# Learned estimates of DFT results

ML-r2SCAN with HSE06 band edges run on EuSi2 on AlN(10-10) (remark: this method failed a lab check) finished: barrier height ΦBn = 2.34 eV
ML-r2SCAN with HSE06 band edges run on ZrGa/AlN (10-10) Schottky junction (remark: this method failed a lab check) finished: barrier height ΦBn = 2.51 eV